# Approximate values from a learned model for known or invented materials

Q: What does ML-HSE06+SOC give for Zn0.625Cd0.375Se/Hg0.125Zn0.4375Cd0.0625Mg0.375Se on Ge(110) (remark: this method failed a lab check)?
A: The hole barrier from the first layer into the second is 0.19 eV.